Learned estimates of DFT results for materials that may not exist (not calculations).

With ML-r²SCAN, we obtain for LuRu/Al₂O₃ (remark: a learned potential made the glass; this method failed a lab check) an effective work function of 3.51 eV.
Calculations on crystalline Pt₃Tl/ZrO₂ with ML-r²SCAN (remark: a learned potential made the glass; this method failed a lab check) yield an effective work function of 4.91 eV.